Estimates, from a fitted model

Columns: ML-estimated unit-cell parameter c [Angstrom]; ML-estimated volume modulus [gigapascals]; ML-estimated rigidity modulus [GPa]; ML-estimated enthalpy of formation [eV/atom]
Pd2Ni2In (P42/mnm, tetragonal) | 5.06, 161, 55, -0.28
AlHfIr (P-62c, hexagonal) | 4.550, 191, 58, -0.97
RbPt2Cl5 (I4/mcm) | 10.97, 17.7, 7.6, -0.98
Gd2AsO2 (I4/mmm, tetragonal) | 12.30, 79, 39.4, -2.95
Ti2AsC (P63/mmc, hexagonal) | 12.60, 176, 106, -1.02
Ni(BiO3)2 (P42/mnm, tetragonal) | 8.79, 151, 61, -1.01
K2F4RuO6 (I4/mmm, tetragonal) | 11.44, 19.0, 9.6, -1.42
Ni9Gd2Zn (P4/mmm) | 8.44, 138, 63, -0.31
KAlSe2 (I-42d, tetragonal) | 8.68, 24.9, 10.1, -1.34
NdAsGe (P63/mmc) | 10.57, 83, 46.7, -1.04
Sc3Cl (P63/mmc, hexagonal) | 10.36, 60, 32.6, -0.96
Cd4Si6H3 (P42/mbc) | 7.76, 48.6, 26.4, 0.05
ZnSiSe3 (R-3, rhombohedral) | 16.20, 39.3, 17.9, -0.65
Ba17Sm16Zn8Pd4O57 (I4/m, tetragonal) | 5.98, 123, 55, -2.93
Ba2H3Cl (P-3m1, trigonal) | 7.43, 30.6, 19.1, -1.21
Fe1.99Zn0.01O3 (R-3c, rhombohedral) | 14.86, 213, 81, -1.71
WB1.92Hf0.08 (P63/mmc, hexagonal) | 12.81, 333, 221, -0.39
NaSiSn3 (P6/mmm, hexagonal) | 10.51, 41.8, 15.7, -0.10
Na0.74Li0.4Mg1.83Al4.74Si1.23O12 (P63/m, hexagonal) | 10.51, 134, 66, -3.28
Pd1.7Mn0.3Si (P-62m, hexagonal) | 4.400, 161, 49.9, -0.64
KCaCS3F (P-62m) | 6.72, 28.2, 14.0, -1.61
ScS24F3 (R3m, rhombohedral) | 8.95, 11.6, 6.4, -0.39
Cr2Ga1.8Pt0.2C (P63/mmc) | 12.83, 159, 75, -0.22
Tb3FeIrS7 (P63, hexagonal) | 6.11, 82, 36.4, -1.62